FePt(100) (P4/mmm) contact on GaN(10-10) (P63mc) | ML-r2SCAN+rVV10 with HSE06 band edges (remark: this method failed a lab check) | Schottky barrier Φn 1.34 eV
Al(110) (Fm-3m) contact on ZnTiO3(10-14) (R-3) | ML-r2SCAN+rVV10 with HSE06 band edges (remark: this method failed a lab check) | Schottky barrier Φn 0.74 eV
Bi(01-12) (R-3m) contact on ZnO(10-10) (P63mc) | ML-r2SCAN+rVV10 with HSE06 band edges (remark: this method failed a lab check) | Schottky barrier Φn 0.20 eV
Cr3C(010) (Pnma) contact on Y2Si2O7(110) (C2/m) | ML-r2SCAN+rVV10 with HSE06 band edges (remark: this method failed a lab check) | Schottky barrier Φn 1.70 eV
NbP(001) (I41md) contact on BaTiO3(100) (Amm2) | ML-r2SCAN+rVV10 with HSE06 band edges (remark: this method failed a lab check) | Schottky barrier Φn 0.33 eV
FeRh(110) (Pm-3m) contact on CaO2H2(0001) (P-3m1) | ML-r2SCAN+rVV10 with HSE06 band edges (remark: this method failed a lab check) | Schottky barrier Φn 3.16 eV
Pm-3m Pd3Sn(100) on Pca21 ZrO2(110), fit 3 | ML-r2SCAN+rVV10 with HSE06 band edges (remark: this method failed a lab check) | Schottky barrier Φn 2.43 eV
Mo2N(001) (I41/amd) contact on SiO2(101) (I-42d), fit 3 | ML-r2SCAN+rVV10 with HSE06 band edges (remark: this method failed a lab check) | Schottky barrier Φn 3.04 eV
Ba3SnO(110) (Pm-3m) contact on ZnS(110) (F-43m) | ML-r2SCAN+rVV10 with HSE06 band edges (remark: this method failed a lab check) | Schottky barrier Φn 0.64 eV
Fe3Al2Si4(010) (Cmcm) contact on CrN(100) (Fm-3m) | ML-r2SCAN+rVV10 with HSE06 band edges (remark: this method failed a lab check) | Schottky barrier Φn 0.40 eV
Cu(100) (Fm-3m) contact on ScVO4(101) (I41/amd) | ML-r2SCAN+rVV10 with HSE06 band edges (remark: this method failed a lab check) | Schottky barrier Φn 0.46 eV
TaO2(100) (P42/mnm) contact on NaScO2(10-14) (R-3m) | ML-r2SCAN+rVV10 with HSE06 band edges (remark: this method failed a lab check) | Schottky barrier Φn 2.05 eV
WC(10-10) (P-6m2) contact on BN(0001) (P63/mmc) | ML-r2SCAN+rVV10 with HSE06 band edges (remark: this method failed a lab check) | Schottky barrier Φn 3.98 eV
Ni3Sn4(100) (C2/m) contact on Cs2ZrCl6(110) (Fm-3m) | ML-r2SCAN+rVV10 with HSE06 band edges (remark: this method failed a lab check) | Schottky barrier Φn 0.73 eV
C2/m Ni3Sn4(001) on I41/amd TiO2(112) | ML-r2SCAN+rVV10 with HSE06 band edges (remark: this method failed a lab check) | Schottky barrier Φn 0.20 eV
Pm-3m HfRu(111) on I-42d AgInS2(110), fit 4 | ML-r2SCAN+rVV10 with HSE06 band edges (remark: this method failed a lab check) | Schottky barrier Φn -0.02 eV